Predictions of a model fitted to DFT for real and hypothetical materials (not simulated directly):

crystal; method; remark; reversible work per unit area to separate the interface into two free surfaces [J m⁻²]
Al(111) deposited on Si-terminated CoSi(111); ML-r²SCAN+rVV10; this method failed a lab check; 2.78
Ga(010) deposited on quartz-structured GeO2(0001); ML-r²SCAN+rVV10; this method failed a lab check; 0.28
Pb(111) deposited on B-terminated TiB2(0001); ML-r²SCAN+rVV10; this method failed a lab check; 2.09
Ni(001) deposited on ZrC(001); ML-r²SCAN+rVV10; this method failed a lab check; 3.31
Cu(001) deposited on YVO4(110); ML-r²SCAN+rVV10; this method failed a lab check; 0.84
RuAl(110) deposited on ZnO(10−10); ML-r²SCAN+rVV10; this method failed a lab check; 1.92
Ni(001) on VB(101) (CrB structure); ML-r²SCAN+rVV10; this method failed a lab check; 4.80
RuAl(110) on Li3PO4(010) (lithiophosphate structure); ML-r²SCAN+rVV10; this method failed a lab check; 0.64
Sb(0001) deposited on VSi-terminated V3Si(001); ML-r²SCAN+rVV10; this method failed a lab check; 1.91
CoAl(110) on B-ended MoB2(0001) (rhombohedral MoB2 structure); ML-r²SCAN+rVV10; this method failed a lab check; 3.86
Re(0001) deposited on CeO2(111); ML-r²SCAN+rVV10; this method failed a lab check; 2.03
Sb(0001) deposited on Pd2Si(10−11); ML-r²SCAN+rVV10; this method failed a lab check; 1.15
Rh(001) deposited on TaN-terminated ε-TaN-structured TaN(0001); ML-r²SCAN+rVV10; this method failed a lab check; 3.33
Ru(0001) deposited on ZnO(10−10); ML-r²SCAN+rVV10; this method failed a lab check; 1.94
Ni(001) deposited on Pt2Si(100); ML-r²SCAN+rVV10; this method failed a lab check; 3.85
TiAl(101) deposited on NbN(001); ML-r²SCAN+rVV10; this method failed a lab check; 2.59
Al(111) deposited on polar orthorhombic hafnia-structured ZrO2(110); ML-r²SCAN+rVV10; this method failed a lab check; 1.45
Ni(001) deposited on Ti-terminated Ti2SC(0001); ML-r²SCAN+rVV10; this method failed a lab check; 5.13
Rh(001) on PtCoO2(11−20) (delafossite structure); ML-r²SCAN+rVV10; this method failed a lab check; 3.02
Cd(0001) deposited on C54-structured TiSi2(010); ML-r²SCAN+rVV10; this method failed a lab check; 1.40
CuPd(110) deposited on C54-structured TiSi2(111); ML-r²SCAN+rVV10; this method failed a lab check; 3.43
Ba(110) deposited on V-terminated V3Si(001); ML-r²SCAN+rVV10; this method failed a lab check; 1.89
Li(110) deposited on CaF2(111); ML-r²SCAN+rVV10; this method failed a lab check; 0.41
Co(0001) on YAlO3(001) (orthorhombic perovskite structure); ML-r²SCAN+rVV10; this method failed a lab check; 1.55
Ni(001) deposited on Sn-terminated Ti2SnC(0001); ML-r²SCAN+rVV10; this method failed a lab check; 3.57
Ru(0001) deposited on MgWO4(010); ML-r²SCAN+rVV10; this method failed a lab check; 1.03
Ta(110) deposited on Ta3N5(110); ML-r²SCAN+rVV10; this method failed a lab check; 3.03
Pb(001) on Sr-ended SrHfO3(010) (orthorhombic perovskite structure); ML-r²SCAN+rVV10; this method failed a lab check; 0.49
Rh(111) deposited on ScN(001); ML-r²SCAN+rVV10; this method failed a lab check; 2.26
Al3Sc(111) on TaN(110) (rock salt structure); ML-r²SCAN+rVV10; this method failed a lab check; 3.21
Tl(0001) deposited on MgF2(100); ML-r²SCAN+rVV10; this method failed a lab check; 0.22
CuAu(101) deposited on Si-terminated Ti3SiC2(0001); ML-r²SCAN+rVV10; this method failed a lab check; 2.83